ML estimates for possibly hypothetical materials (not calculations):

compound & symmetry & method & remark & highest optical phonon frequency at Γ [1/cm] \\
\hline
Mg$_2$PaN$_3$ & P1, #1 & ML-r²SCAN & without LO-TO splitting & 691 \\